Surrogate-model predictions

P21/m TaSe3(10-1) on P-3m1 SrZn2As2(0001); estimated r²SCAN+rVV10 (remark: this method failed a lab check: work of separation); interface separation energy: 0.3 J/m^2
Fd-3m YNi2(111) on Pm-3m YZn(100); estimated r²SCAN+rVV10; interface separation energy: 3.2 J/m^2
hexagonal NdGa2(10-12) grown on orthorhombic CrB(010); estimated r²SCAN+rVV10; interface separation energy: 3.7 J/m^2
orthorhombic PtSi(101) grown on cubic InP(111)B; estimated r²SCAN+rVV10 (remark: this method failed a lab check: work of separation); interface separation energy: 1.7 J/m^2